TaTiO3F (P2_1) was studied in ML-r2SCAN+U, where its B_0 equals 179 GPa.

ScTi4Al2Bi2O6 (P-3m1) was studied in ML-r2SCAN meta-GGA, where its B_0 equals 98 GPa.

Within ML-r2SCAN+rVV10, NiPd2Te6 (C2/m) is found to have a B_0 of 53 GPa.

K3MoO4 (Pnma) was studied in ML-r2SCAN+U, where its B_0 equals 32.6 GPa.

Ti4Rh3Cu4 (Immm) was studied in ML-r2SCAN meta-GGA, where its B_0 equals 178 GPa.

Within ML-r2SCAN meta-GGA, NiSc6S5 (C2/m) is found to have a B_0 of 96 GPa.

LiBaO(AsO4) (P21/m) was studied in ML-r2SCAN+U, where its B_0 equals 45.4 GPa.

Within ML-r2SCAN meta-GGA, Ta3C2S (R3m) is found to have a B_0 of 245 GPa.

ScRhB (P2/m) was studied in ML-r2SCAN meta-GGA, where its B_0 equals 179 GPa.

SrNi4In2 (I4/mcm) was studied in ML-r2SCAN meta-GGA, where its B_0 equals 96 GPa.

Gd2S3 (P21/m) was studied in ML-r2SCAN meta-GGA, where its B_0 equals 70 GPa.

TaCu4Au5 (P4/mmm) was studied in ML-r2SCAN meta-GGA, where its B_0 equals 166 GPa.

Within ML-r2SCAN meta-GGA, Sr4Zn7Ge7Pt24 (R-3m) is found to have a B_0 of 151 GPa.

Cr4B (P4/mcc) was studied in ML-r2SCAN meta-GGA, where its B_0 equals 167 GPa.

K2CdNb2O8·2H2O (P-1) was studied in ML-r2SCAN meta-GGA, where its B_0 equals 39.7 GPa.

Within ML-r2SCAN+U, SrCa4GdLu9O20 (P-1) is found to have a B_0 of 134 GPa.